# Approximate values from a learned model

[ML-r²SCAN] melt-quenched amorphous 59.2SiO2-23.2B2O3-10.6La2O3-7Y2O3 (mol%) (remark: a learned potential made the glass): low-frequency dielectric constant = 8